The ML-estimated lattice constant c of RbCu2As2 [I4/mmm] takes the value 14.43 angstroms.